Estimated by a model fitted to DFT

Interstitial C next to interstitial Cu in monoclinic HfO2 (P21/c) was studied in ML-predicted DFT-HSE06 (remark: shallow levels aren't counted), where its (+1/+3) charge transition level above the VBM equals 2.68 eV.